# Approximate values from a learned model

Cd₅Se₃S₂ in P1, Cdᵢ | ML-HSE (remark: further charges may be stable) | transition level above valence band (+1/0) 1.71 eV
ScB12 on Si(111), with segregated Ag | ML-r²SCAN | interface energy 1.44 J/m²
Sr₂₃BeHf₄O₃₂ in Cm | ML-r²SCAN | shear modulus 52 GPa
junction between β-In₀.₂₅Ga₁.₇₅O₃ and β-AlIn₀.₅Ga₀.₅O₃, coherently strained to (−201)-oriented β-Al₀.₅Ga₁.₅O₃ | an ML model of a dielectric-dependent hybrid with spin–orbit coupling (remark: this method failed a lab check) | hole barrier from the first layer into the second -0.09 eV
Fe13Ir3 in P4/mmm, (110) surface | ML-r²SCAN | surface energy 2.62 J/m²
Cs₂Br₅Cl in C2 | ML-r2SCANh | electronic permittivity 3.41
Hg3HfTe2Br6 in P-3m1 | ML-r2SCAN+rVV10 | predicted band gap 2.63 eV
NaUO₃F in P2₁/m | ML-r²SCAN | hole mass 4.9 m_e